Surrogate-model predictions

ML-estimated r²SCAN+rVV10 gives Pm-3m ScPt3(100) on P63/mmc Hf(0001) a work of separation of 6.02 J/m². ML-estimated r²SCAN+rVV10 gives cubic LaMg(100) with a cubic HfIr3(110) overlayer a work of separation of 4.1 J/m². ML-estimated r²SCAN+rVV10 gives Fm-3m Al(100) on P63/mmc Ti2InN(10-10) a work of separation of 1.59 J/m². ML-estimated r²SCAN+rVV10 predicts that orthorhombic Ag3Sn(100) with a TiSi2(010) (Cmcm) overlayer has a work of separation of 2.06 J/m². ML-estimated r²SCAN+rVV10 predicts that trigonal MgBr2(0001) with a tetragonal Ti4O5(101) overlayer (remark: this method failed a lab check: work of separation) has a work of separation of 0.47 J/m². ML-estimated r²SCAN+rVV10 gives orthorhombic Ba2ZnBi2(011) with a tetragonal ZrH2(101) overlayer (remark: this method failed a lab check: work of separation) a work of separation of 1.03 J/m². ML-estimated r²SCAN+rVV10 gives orthorhombic HfSi(110) with an orthorhombic Ru2Si(001) overlayer a work of separation of 4.51 J/m². ML-estimated r²SCAN+rVV10 gives Pt(111) on NiSi2(110) (fluorite structure) (remark: this method has passed no lab check, and failed one on pairs that react) a work of separation of 4.19 J/m². ML-estimated r²SCAN+rVV10 predicts that cubic HfPdSn(100) with a cubic Sc3InN(100) overlayer (remark: this method failed a lab check: work of separation) has a work of separation of 2.71 J/m². ML-estimated r²SCAN+rVV10 gives cubic Rh(100) with a rhombohedral Ti8C5(01-12) overlayer a work of separation of 4.7 J/m². ML-estimated r²SCAN+rVV10 gives cubic VIr3(110) with a cubic InTe(110) overlayer a work of separation of 2.78 J/m². ML-estimated r²SCAN+rVV10 gives cubic CdF2(111) with a hexagonal Ta2AlC(0001) overlayer (remark: this method failed a lab check: work of separation) a work of separation of 2.08 J/m².